These calculated values have been blurred a little, so none is exact

{"formula": "baddeleyite (O2Zr)", "case": "pair made of a Si substitutional on Zr and a Cl substitutional on O", "xc": "approximate HSE", "remark": "some electrons of Si_Zr(-2) may be the host's own", "binding energy E_b for Fermi level at the conduction band minimum (> 0 is attractive) [eV]": 0.84}
{"formula": "theta-Al2O3", "case": "pair made of H at an interstitial site and a Hf substitutional on Al", "xc": "approximate HSE", "binding energy E_b for neutral pair from neutral constituents (> 0 is attractive) [eV]": 3.59}
{"formula": "4H-CSi", "case": "pair made of O at an interstitial site and a Ge substitutional on Si", "xc": "approximate HSE", "binding energy E_b for neutral pair from neutral constituents (> 0 is attractive) [eV]": 0.29}
{"formula": "GaInO4Zn", "sg": "P2/m", "case": "pair made of a Sn substitutional on Ga and an Al substitutional on Zn, ordered alloy phase", "xc": "approximate HSE", "binding energy E_b for neutral pair from neutral constituents (> 0 is attractive) [eV]": 0.23}
{"formula": "c-Si", "case": "pair made of C at an interstitial site and S at a substitutional site", "xc": "approximate HSE", "remark": "S_Si–C_i can rearrange into a lower defect", "binding energy E_b for S_{Si}[1+] + C_{i}[0] → (S_{Si}-C_{i})[1+] (> 0 is attractive) [eV]": 2.1}
{"formula": "tetragonal rutile O2Sn", "case": "pair made of a vacant Sn site and a Nb substitutional on Sn", "xc": "approximate HSE", "remark": "the host may rearrange around Nb_Sn–v_Sn(0); Nb_Sn–v_Sn can rearrange into a lower defect; v_Sn(0) can rearrange into a lower defect; the host may rearrange around v_Sn(0); v_Sn can rearrange into a lower defect", "binding energy E_b for neutral pair from neutral constituents (> 0 is attractive) [eV]": 3.15}
{"formula": "2H-S2W", "sg": "P63/mmc", "case": "pair made of a Re substitutional on W and a Cl substitutional on S", "xc": "approximate HSE", "remark": "the donor level of Re_W is probably too deep", "binding energy E_b for Fermi level in the middle of the gap (> 0 is attractive) [eV]": 0.6}
{"formula": "hexagonal La2O3", "sg": "P-3m1", "case": "Si on La's site next to a vacancy of La", "xc": "approximate HSE", "remark": "the host may rearrange around Si_La–v_La(+1); Si_La–v_La can rearrange into a lower defect; the host may rearrange around v_La(0)", "binding energy E_b for Fermi level at the host's own trapped hole's level (> 0 is attractive) [eV]": 0.23}
{"formula": "HfO2", "sg": "Pca21", "case": "pair made of a Si substitutional on Hf and an Al substitutional on Hf", "xc": "approximate HSE", "binding energy E_b for Al_{Hf}[1−] + Si_{Hf}[0] → (Al_{Hf}-Si_{Hf})[1−] (> 0 is attractive) [eV]": 0.35}
{"formula": "β-N4Si3", "sg": "P63/m", "case": "pair made of a Mg substitutional on Si and an Al substitutional on Si", "xc": "approximate HSE", "binding energy E_b for Al_{Si}[1−] + Mg_{Si}[1−] → (Al_{Si}-Mg_{Si})[2−] (> 0 is attractive) [eV]": 0.08}
{"formula": "rutile GeO2", "sg": "P42/mnm", "case": "pair made of a vacant Ge site and a F substitutional on O", "xc": "approximate HSE", "remark": "the host may rearrange around F_O–v_Ge(0); F_O–v_Ge can rearrange into a lower defect; the host may rearrange around v_Ge(-1); v_Ge can rearrange into a lower defect", "binding energy E_b for F_{O}[1+] + Va_{Ge}[1−] → (F_{O}-Va_{Ge})[0] (> 0 is attractive) [eV]": 1.95}
{"formula": "w-AlN", "case": "pair made of a C substitutional on N and a C substitutional on N", "xc": "approximate HSE", "binding energy E_b for C_{N}[1+] + C_{N}[1+] → (C_{N}-C_{N})[2+] (> 0 is attractive) [eV]": 1.84}
{"formula": "α-GaN", "case": "pair made of a Si substitutional on Ga and a Be substitutional on Ga", "xc": "approximate HSE", "binding energy E_b for neutral pair from neutral constituents (> 0 is attractive) [eV]": 3.91}
{"formula": "cubic O3Y2", "case": "pair made of H at an interstitial site and a Ca substitutional on Y", "xc": "approximate HSE", "binding energy E_b for Ca_{Y}[1−] + H_{i}[1+] → (Ca_{Y}-H_{i})[0] (> 0 is attractive) [eV]": 0.31}
{"formula": "Ge-I", "case": "pair made of S at a substitutional site and In at a substitutional site", "xc": "approximate HSE", "remark": "a level of In_Ge–S_Ge(-1) may be missing", "binding energy E_b for In_{Ge}[1−] + S_{Ge}[0] → (In_{Ge}-S_{Ge})[1−] (> 0 is attractive) [eV]": 0.73}
{"formula": "HfZrO4", "sg": "Pc", "case": "C on O's site next to Sc on Hf's site, an ordered alloy", "xc": "approximate HSE", "binding energy E_b for C_{O}[2−] + Sc_{Hf}[1−] → (C_{O}-Sc_{Hf})[3−] (> 0 is attractive) [eV]": -0.78}
{"formula": "HfO4Si", "sg": "I41/amd", "case": "pair made of a N substitutional on O and an Al substitutional on Si", "xc": "approximate HSE", "remark": "Al_Si–N_O(+6) has rearranged away from the named sites; Al_Si–N_O(+6) may not be converged; N_O(+5) may not be converged; the host may rearrange around N_O(+5)", "binding energy E_b for Al_{Si}[1+] + N_{O}[5+] → (Al_{Si}-N_{O})[6+] (> 0 is attractive) [eV]": 4.67}
{"formula": "alpha-SnO", "sg": "P4/nmm", "case": "Ga on Sn's site next to interstitial H", "xc": "approximate HSE", "binding energy E_b for neutral pair from neutral constituents (> 0 is attractive) [eV]": 2.3}
{"formula": "zinc-blende AsGa", "sg": "F-43m", "case": "pair made of a Se substitutional on As and an O substitutional on As", "xc": "approximate HSE", "remark": "the host may rearrange around O_As–Se_As(0)", "binding energy E_b for neutral pair from neutral constituents (> 0 is attractive) [eV]": 1.27}
{"formula": "cuprite (Cu2O)", "case": "pair made of a Zn substitutional on Cu and a Zn substitutional on Cu", "xc": "approximate HSE", "remark": "the host may rearrange around Zn_Cu–Zn_Cu(-1)", "binding energy E_b for Fermi level at the conduction band minimum (> 0 is attractive) [eV]": 0.62}
{"formula": "Si2N2O", "sg": "Cmc21", "case": "C on N's site next to N on O's site", "xc": "approximate HSE", "binding energy E_b for C_{N}[0] + N_{O}[1+] → (C_{N}-N_{O})[1+] (> 0 is attractive) [eV]": 0.95}
{"formula": "quartz (O2Si)", "sg": "P3221", "case": "pair made of a Ga substitutional on Si and a C substitutional on Si", "xc": "approximate HSE", "remark": "the host may rearrange around C_Si–Ga_Si(+1)", "binding energy E_b for C_{Si}[1+] + Ga_{Si}[0] → (C_{Si}-Ga_{Si})[1+] (> 0 is attractive) [eV]": 1.17}
{"formula": "c-In2O3", "case": "pair made of a Mg substitutional on In and a Mg substitutional on In", "xc": "approximate HSE", "binding energy E_b for Mg_{In}[1−] + Mg_{In}[1−] → (Mg_{In}-Mg_{In})[2−] (> 0 is attractive) [eV]": -0.6}
{"formula": "β-Ga2O3", "sg": "C2/m", "case": "pair made of a N substitutional on O and a Ca substitutional on Ga", "xc": "approximate HSE", "binding energy E_b for Ca_{Ga}[1−] + N_{O}[0] → (Ca_{Ga}-N_{O})[1−] (> 0 is attractive) [eV]": -0.68}
{"formula": "rhombohedral AlLaO3", "case": "pair made of a vacant La site and a Ca substitutional on La", "xc": "approximate HSE", "remark": "the host may rearrange around Ca_La–v_La(+1); a lower state of Ca_La–v_La(+1) may be missing", "binding energy E_b for Ca_{La}[0] + Va_{La}[1+] → (Ca_{La}-Va_{La})[1+] (> 0 is attractive) [eV]": 1.53}
{"formula": "CuAu-I ordered InGaAs2", "sg": "P-4m2", "case": "S on As's site next to a vacancy of In, an ordered alloy", "xc": "approximate HSE", "remark": "v_In can rearrange into a lower defect", "binding energy E_b for S_{As}[1+] + Va_{In}[2−] → (S_{As}-Va_{In})[1−] (> 0 is attractive) [eV]": 1.26}
{"formula": "wurtzite OZn", "case": "pair made of a vacant O site and a Mg substitutional on Zn", "xc": "approximate HSE", "binding energy E_b for Mg_{Zn}[0] + Va_{O}[2+] → (Mg_{Zn}-Va_{O})[2+] (> 0 is attractive) [eV]": -0.25}
{"formula": "2H-Se2W", "case": "pair made of a vacant Se site and a Mo substitutional on W", "xc": "approximate HSE", "binding energy E_b for Mo_{W}[0] + Va_{Se}[0] → (Mo_{W}-Va_{Se})[0] (> 0 is attractive) [eV]": 0.01}
{"formula": "zinc-blende InP", "sg": "F-43m", "case": "pair made of a vacant In site and a S substitutional on P", "xc": "approximate HSE", "remark": "S_P–v_In can rearrange into a lower defect; v_In can rearrange into a lower defect", "binding energy E_b for Fermi level at the conduction band minimum (> 0 is attractive) [eV]": 1.45}